Surrogate-model predictions for possibly hypothetical materials

Crystal & Symmetry & Functional & Volume per atom [A^3/atom] \\
\hline
Er$_{2}$ScMn$_{4}$Re$_{4}$B$_{9}$C & P4mm & ML-r2SCAN meta-GGA & 11.2 \\
C$_{10}$H$_8$N$_6$ & P2$_1$, monoclinic & ML-r2SCAN+rVV10 & 9.38 \\
C$_2$Cr$_3$Fe$_3$LaO$_{18}$ & P2$_1$/c, monoclinic & ML-r2SCAN+U & 11.9 \\
Ni$_2$Y & Fd-3m, cubic & ML-r2SCAN meta-GGA & 15.1 \\